Estimates from a network trained on simulations for real and hypothetical materials (not first-principles results)

We ran ML-DFT-r2SCAN on CdIn3GeN5 (No. 20) and found that its cohesive energy is 3.66 eV/atom.
When AlVTe2O8 (P2/c) is calculated with ML-r²SCAN+U, the zero point energy is 73.6 meV/atom.
We ran ML-DFT-r2SCAN on Y2Zr2SbAs (No. 107) and found that its resistivity times mean free path along worst axis is 31.7 ×10⁻¹⁶ Ω m².
When SrAs11Pd4 (No. 10) is calculated with ML-DFT-r2SCAN, the reflectance (550 nm) is 48.2 %.
When Hf2Ni2Si3 (No. 63) is calculated with ML-DFT-r2SCAN, the lowest plasmon is 19.4 eV.
When Ca2LuAmO6 (No. 225) is calculated with ML-DFT-r2SCAN, the hole density of states mass is 4.7 m_e.
When cadmium chromate (No. 12) is calculated with ML-DFT-r2SCAN, the vibrational free energy (50 K) is 70.5 meV/atom.
We ran ML-DFT-HSE06 on O on F's site in BaHfF6 (R-3m) (remark: further charges may be stable) and found that its transition level below conduction band (0/-1) is 5.25 eV.
When C12H17NO4Cr (No. 4) is calculated with ML-r²SCAN+rVV10 shifted to the HSE06 gap, the onset of direct absorption at 10 per μm is 4.81 eV.
We ran ML-DFT-r2SCAN on Y3RuAu2 (No. 123) and found that its width of hyperbolic range is 0.000 eV.
When Bi4Pt2Au (No. 166) is calculated with ML-DFT-r2SCAN, the resistivity times mean free path is 15.8 ×10⁻¹⁶ Ω m².
We ran ML-DFT-r2SCAN on BaAl3In9O19 (No. 46) and found that its net magnetic moment is 0.000 μB per atom.
When Pd6AlBe2 (No. 164) is calculated with ML-DFT-r2SCAN, the colour CIELAB (L*) is 81.0.
When Zr12In3Bi (No. 123) is calculated with ML-DFT-r2SCAN, the interband ε2 (5 eV) is 7.85.
When Zr2Ru5SiB2 (No. 127) is calculated with ML-DFT-r2SCAN, the reflectance (633 nm) is 48.3 %.
We ran ML-DFT-r2SCAN on GdTa4Zn3AgO12 (Cm) and found that its Young's modulus is 151 GPa.